Ba3Cs4Te10S3 displays an ML-estimated forbidden gap of 0.30 eV.
The room-temperature ML-estimated band gap energy in La1.02Ti0.98O2.28N0.66 is 2.19 electron-volts.
In the case of CdGa2Se1.92As0.08S2, the room-temperature ML-estimated band gap energy is 2.87 eV.
Parameter used for CdEuSiS4 (Ama2) — ML-estimated energy gap: 2.82 electron volts
ZnMg2Te3 (room temperature) — ML-estimated band-gap energy: 2.96 eV
Update: Pt0.8Ir0.2O2 [Pnnm] ML-estimated band gap is 0.89 electron volts.
Q: What is the ML-estimated band gap energy of MnY2Se4 [C2/m]?
A: 3.8 eV.
Typical ML-estimated band-gap energy of Mn0.98Ba0.02S: 4.00 electronvolts
Here, rubidium hexabromoplatinate (Rb2PtBr6) has an ML-estimated band gap of 1.9 eV.
# ML-estimated band gap of Pb0.96Ge0.04Se (Fm-3m): 0.27 eV
In K2Zn3Ge0.15Si0.85As4, ML-estimated band gap is 1.25 electron volts.
Subject: BaO2Pt (Imma) ML-estimated band gap energy
Hi, the value is 1.65 eV.